# Estimates from a network trained on simulations for materials that may not exist (not calculations)

C24H28Cl4O4 [#2] by ML-r2SCAN+rVV10 -> predicted band gap Eg 3.6 eV